Task: estimate the ML-r2SCAN+U result for V4MoPb2O12 [No. 2].
Answer: electron effective mass 8.0 mₑ

Q: What does ML-DFT-r2SCAN give for the crystalline MoAlC2–alumina interface, interfacial oxygen 4.5 nm⁻² (remark: a learned potential made the glass; this method failed a lab check)?
A: The gate electrode EWF is 4.16 eV.

Q: What does ML-DFT-r2SCAN give for YTc4Si [No. 63] (remark: without LO-TO splitting)?
A: The top zone-centre optical mode is 408 cm-1.

Task: estimate the ML-r2SCAN+rVV10 with HSE06 band edges result for the hafnium ditelluride/monolayer tin monoxide junction (remark: this method failed a lab check).
Answer: barrier height Φ_Bn 2.63 eV

Q: What does an ML model of a dielectric-dependent hybrid + SOC give for BaTiO3/NaTa0.5Sb0.5O3 on SrTiO3(001) (remark: this method failed a lab check)?
A: The CBM of the second layer relative to the first layer is 1.13 eV.

Q: What does ML-DFT-r2SCAN give for amorphous Se78La22 oxynitride with 37% N (remark: a learned potential made the glass)?
A: The formation energy E_f is -1.44 eV/atom.

Q: What does ML-DFT-r2SCAN give for HfTi2N3 [No. 164]?
A: The room-temperature resistivity is 24.5 μΩ-cm.

Task: estimate the ML-DFT-r2SCAN result for BiGa3Se3 [R-3].
Answer: valence-band hole effective mass 0.56 mₑ

Task: estimate the ML-DFT-r2SCAN result for the Ru3Mo–zirconia interface, interfacial oxygen 4.5 nm⁻² (remark: a learned potential made the glass).
Answer: rigid work of separation 2.65 J/m^2

Task: estimate the ML-DFT-r2SCAN result for KH2PO3 [No. 14].
Answer: electron effective mass 4.1 mₑ

Task: estimate the ML-DFT-r2SCAN result for Fe7Ge (51-2) [No. 12].
Answer: γ_surf 2.27 J/m^2

Task: estimate the ML-r2SCAN+rVV10 result for SrSnSb2 (001) [No. 140].
Answer: vacuum work function 4.39 eV

Q: What does ML-DFT-r2SCAN give for a TiRe contact on H-terminated diamond (111)?
A: The specific interfacial energy is 1.29 J/m^2.

Task: estimate the ML-DFT-r2SCAN result for silver containing dissolved hydrogen at 600 kelvin.
Answer: GB segregation free energy 0.00 eV

Task: estimate the ML-DFT-HSE06 result for a F interstitial in NaMg2F5 [No. 63] (remark: further charges may be stable).
Answer: (+/0) thermodynamic transition level above the valence band edge 0.68 eV

Task: estimate the ML-DFT-HSE06 result for BaAlUO5 [No. 15].
Answer: estimated electronic band gap 3.94 eV

Q: What does ML-DFT-r2SCAN give for tungsten containing dissolved oxygen at 500 kelvin?
A: The GB segregation free energy is -3.16 eV.

Task: estimate the ML-DFT-r2SCAN result for GaAlTeSe [No. 186].
Answer: average linear thermal expansion coefficient at 300 K 9.9 ppm/°C

Q: What does ML-r2SCAN, quasi-harmonic to first order give for Zr8SnSi7 [No. 2]?
A: The r2SCAN-calculated average linear thermal expansivity at T = 300 K is 7.9 ppm/°C.

Q: What does ML-DFT-r2SCAN give for the (103) surface of Ti2VFe [P4/mmm]?
A: The γ_surf is 2.30 J/m^2.

Q: What does ML-DFT-r2SCAN give for Sm9Mg2ZrIn3S22 [R-3]?
A: The bulk modulus is 70 GPa.

Q: What does ML-r2SCAN+rVV10 give for amorphous Al51Mg29Y20 oxynitride with 48% N (remark: a learned potential made the glass)?
A: The density is 3.51 g/cm3.

Q: What does ML-DFT-r2SCAN give for K5Pb2F13 [C2/m]?
A: The bulk modulus is 29.4 GPa.

Q: What does ML-DFT-HSE06 give for MgZn3Se4 [Pmn21]?
A: The estimated electronic band gap is 2.76 eV.